Estimates for ideal, clean interfaces

Within estimated r²SCAN+rVV10, the fcc Ni(100)/tetragonal SnO(001) interface (remark: this method failed a lab check: work of separation) is found to have an interfacial work of separation of 1.99 J/m^2.